# Learned estimates of DFT results for possibly hypothetical materials (not simulated directly)

We ran ML-r2SCAN+U+rVV10 on the (11-20) Lu3Cu4AsO13 surface [R-3c] and found that its E_vac − E_VBM is 6.1 eV.
We ran ML-r2SCAN on crystalline Be3ZrC4 on amorphous HfO2 with 2 O/nm² between them (remark: a learned potential made the glass; this method failed a lab check) and found that its WF_eff is 3.6 eV.